Wherever a method is named below, the value is a machine-learned estimate of what it would give, not a calculation or measurement. Some random noise has been added.

With exchange and correlation described by ML-estimated HSE06, the attachment energy (one extra neutral interstitial joining a neutral cluster, positive if bound) for the defect in silicon made by adding Ti at an interstitial site to the vacancy-dopant cluster In2V is about 1.9 eV.
We report the ML-estimated HSE06 interstitial trapping energy (energy before capture minus energy after, neutral charge states throughout) for an extra S atom between lattice sites trapped by a single Al4V defect in Si (Fd-3m) as 6.4 eV.
ML-estimated HSE06 pairing energy (isolated neutral defects minus neutral pair, positive if bound) for the nearest-neighbour pair of Ga substituting for Ge and an extra Al atom between lattice sites in germanium: 1.1 eV.
ML-estimated HSE06 neutral-pair binding energy for a complex of a substitutional As atom and substitutional Cu at nearest-neighbour separation in Si: 1.68 eV.
The ML-estimated HSE06 data give the total vacancy-dopant binding energy for a cluster of one Bi and two N substituted next to a vacancy in Ge (Fd-3m) (remark: all defects neutral) as 5.5 eV.
ML-estimated HSE06 binding energy (energy released when two neutral defects form a neutral pair) for the first-neighbour pair formed by the Sb-on-Ge substitution and a vacancy left by a missing Ge atom in SiGe: about 1.18 eV.
The ML-estimated HSE06 functional places the incremental binding energy (separate cluster and interstitial minus the combined complex, all neutral) for an interstitial Mo atom held at a single Ge2V defect in silicon at about 3.3 eV.
The ML-estimated HSE06 value of the pair dissociation energy (energy needed to split the neutral pair into isolated neutral defects) for one F atom in place of a host Ge atom and substitutional Al on the Ge site in adjacent positions in the SiGe, ordered as zinc blende (the real alloy is random) lattice is 1.1 eV.
Method: ML-estimated HSE06; property: total vacancy-dopant binding energy; structure: a cluster of one Be and one B substituted next to a vacancy in silicon (remark: all defects neutral); value: 2.6 eV.
The ML-estimated HSE06 prediction for the neutral-state binding energy of a complex of C at a site normally held by Ge and an extra Li atom between lattice sites at nearest-neighbour separation in germanium is 0.1 eV.
The predicted trap binding energy (last interstitial only, all species neutral, positive if trapped) for Sc at an interstitial site bound to the vacancy-dopant cluster Bi4V in Si, using ML-estimated HSE06, is 0.63 eV.
Modelling Ta at an interstitial site trapped by a complex of one vacancy and three B on adjoining lattice sites in silicon with ML-estimated HSE06, one finds that the incremental binding energy (separate cluster and interstitial minus the combined complex, all neutral) is 4.48 eV.
Going by ML-estimated HSE06, the association energy (energy released on pairing, with all species neutral) for Sr on the Si sublattice and the Zr_Ge substitutional defect on neighbouring sites in SiGe, ordered as zinc blende (the real alloy is random) should be about 2.1 eV.
Modelling the complex formed when the Hf_i defect joins the dopant-decorated vacancy Al3V in germanium (remark: all defects neutral) with ML-estimated HSE06, one finds that the binding energy of the added interstitial is 2.0 eV.
At the ML-estimated HSE06 level, the interstitial trapping energy for a single Ti interstitial held at the vacancy-dopant cluster BeV in Ge (Fd-3m) (remark: all defects neutral) is 3.49 eV.
Here the overall cluster binding energy (all species neutral, positive when more stable than the fully separated parts) for a cluster of four C substituted next to a vacancy in Ge is given by ML-estimated HSE06 as 1.01 eV.
The table lists the ML-estimated HSE06 interstitial binding energy (relative to the existing neutral cluster and a distant neutral interstitial, positive if bound) for a vacancy whose nearest neighbours include one Zn in silicon after capturing an extra Cu atom between lattice sites as 3.26 eV.
For the neutral-state binding energy of interstitial Ru and the Ta-on-Ge substitution in adjacent positions in the germanium lattice, ML-estimated HSE06 yields about 2.0 eV.
